Learned estimates of DFT results for possibly hypothetical materials:

When Cu3MgCr8Se16 [No. 4] is calculated with ML-HSE06 hybrid DFT, the predicted electronic band gap is 0.00 eV. We ran ML-HSE06 hybrid DFT on CaCO3·H2O [No. 63] and found that its predicted electronic band gap is 6.58 eV. When NaYTeS [No. 160] is calculated with ML-HSE06 hybrid DFT, the predicted electronic band gap is 1.84 eV. When CdIn4SnSe8 [No. 160] is calculated with ML-HSE06 hybrid DFT, the predicted electronic band gap is 0.00 eV.